# A fitted model's guesses for real and hypothetical materials (not simulated directly)

At the ML-r2SCAN shifted to the HSE06 gap level, Sr3In2O6 (R-3c) shows an absorption threshold for vertical transitions at α = 1 μm⁻¹ of 3.87 eV.
At the ML-r2SCAN+rVV10 level, CsRbAg2PdSe3 (Cmce) shows a net magnetic moment μ of 0.000 μB/atom.
According to ML-DFT-r2SCAN, SrCuSn (P-6m2) has an interband imaginary permittivity ε″ at 3 eV of 5.31.
According to ML-DFT-HSE06, Ca2TiSe4 (C2/m) has an index of refraction of 2.75.
At the ML-r2SCAN+SOC level, ordered Cs0.5Na0.5InF4 (R-3, No. 148) shows a valence-band spin-splitting constant of 0.0000 eV Å.
At the ML-r2SCAN+SOC level, Rb4AtBr3 (Cmmm, No. 65) shows a conduction band spin-splitting energy of 0.0 meV.
According to ML-DFT-r2SCAN, Ca2Eu (Immm, No. 71) has a cell volume per atom of 44.1 Å3/atom.
According to ML-PBEsol+U, Ti3Si5O16 (R3, No. 146) has a highest electromechanical coupling constant K² (thickness mode) of 1.15 %.
At the ML-r2SCAN+SOC level, ZrMgO3 (P4/nbm, No. 125) shows a conduction band spin-splitting energy of 0.0 meV.
According to ML-r2SCAN+rVV10 with HSE06 band edges, an orthorhombic LaRh(010) contact to hexagonal CuAlO2(11-20) (remark: this method failed a lab check) has a Schottky barrier Φp of 2.35 eV.
According to ML-r2SCAN+rVV10 shifted to the HSE06 gap, Hf16H22N2O20P4Cu3 (P-1, No. 2) has a νd of 13.5.
At the ML-DFT-r2SCAN level, Ir8BiSn4Al3 (C222, No. 21) shows an interband imaginary permittivity ε″ at 1.5 eV of 22.1.